Predictions of a model fitted to DFT for materials that may not exist.

Formula	Symmetry	Case	Functional	Remark	Result
rhombohedral Rb8Mg2Hg2PtO	R3m	-	ML-r2SCAN	-	predicted band gap 0.00 eV
Ni2PdAg	P21	-	ML-r2SCAN	-	bulk modulus 159 GPa
orthorhombic Ba2ZnGa5	Cmcm	-	ML-r2SCAN	-	shear modulus 31.2 GPa
RbF (100) (Fm-3m)/CaF2 (111) (Fm-3m) heterointerface	-	-	ML-r2SCAN+rVV10 with HSE06 band edges	-	valence offset (film less substrate) 0.97 eV
Zr2Ga–Cd2SeTe (001) interface	-	-	ML-r2SCAN with HSE06 band edges	this method failed a lab check	electron barrier -0.06 eV
a-Ga–As–Se (36 at.% Ga, 32 at.% As and 32 at.% Se)	-	-	ML-r2SCAN with HSE06's shift	a learned potential made the glass; this method failed a lab check	predicted Tauc gap 1.29 eV
amorphous HfO2 on an InSb substrate	-	-	ML-r2SCAN with hybrid band edges	a learned potential made the glass; this method failed a lab check	electron barrier 3.24 eV
Zr2Al3	Cmmm	(100) surface	ML-r2SCAN	-	work function 3.89 eV
ZnFe2O4 (110) (Fd-3m)/YCrO3 (100) (Pnma) heterointerface	-	-	ML-r2SCAN+rVV10 with HSE06 band edges	-	valence offset (film less substrate) 0.32 eV
rhombohedral IrPt2P7Br24	R3m	-	ML-HSE06+D3	-	predicted band gap 2.35 eV
Te (10-10) (P3121) with a TaIrTe4 (001) (Pmn21) overlayer	-	-	ML-r2SCAN+rVV10 with HSE06 band edges	this method failed a lab check	electron barrier 0.37 eV
IrSn2 on In2AsP(110)	-	-	ML-r2SCAN	-	interface energy 0.81 J/m²
P-3m1 CaMg2Bi2(0001) on Fm-3m HfO2(111)	-	-	ML-r2SCAN+rVV10	this method failed a lab check	work of separation 0.68 J/m²
Ti9Se2 (010) (Pbam)/PbTiO3 (100) (P4mm) stack	-	-	ML-r2SCAN+rVV10	this method failed a lab check	work of separation 2.01 J/m²
monoclinic Be17Ni3Te20	C2	missing beryllium atom (VBe), in the growth limit that most favours this defect	ML-r2SCAN with HSE06 band edges	further charges may be stable	formation energy with Fermi level in mid gap 0.61 eV
HfRh3–GaN (10-10) interface	-	-	ML-r2SCAN	-	interface energy 1.47 J/m²
a-AlPLuHfON (16 at.% Al, 9.4 at.% P, 8.6 at.% Lu, 7 at.% Hf, 27.7 at.% O and 31.2 at.% N)	-	-	ML-r2SCAN+rVV10	a learned potential made the glass	Young's modulus 153 GPa
Cu2ZnGeSe4	I-4	Cu migration by the vacancy mechanism, charge: 1, path: the easiest	ML-HSE06 on a learned potential's paths	-	migration barrier 0.97 eV
β-Al0.75Ga1.25O3/β-Al1.25In0.25Ga0.5O3 on β-Al0.5Ga1.5O3(001)	-	-	an ML model of a dielectric-dependent hybrid + spin-orbit coupling	this method failed a lab check	electron barrier from the first layer into the second 0.00 eV
Ca4Hf3Pa2Al4Ga8	P4mm	-	ML-r2SCAN+D4	-	predicted band gap 0.00 eV
2L-LuSe3	-	-	ML-r2SCAN+rVV10	this method failed a lab check	work of separation 0.385 J/m²
tetragonal Ta4VC4	I4/m	(001) surface	an ML model of the study of adsorption in HSE06+D4 (starting from r2SCAN+U's structures)	-	adsorption energy of CO by HSE06+D4 -2.21 eV
amorphous Ba0.6Tb0.4O1.2 on 4H-SiC	-	-	ML-r2SCAN with hybrid band edges	a learned potential made the glass; this method failed a lab check; 4f levels left out	electron barrier -0.37 eV
Ni2RuPd	P4/mmm	(113) surface	ML-r2SCAN	-	surface energy 2.10 J/m²